1. VH14C10SO3 (space group C2): ML-r2SCAN+rVV10, averaged at 300 K mean hole mass 18.3 mₑ
2. Na8Ni3Si4O15 (space group P2_1): ML-r2SCAN+U shear modulus 33.7 GPa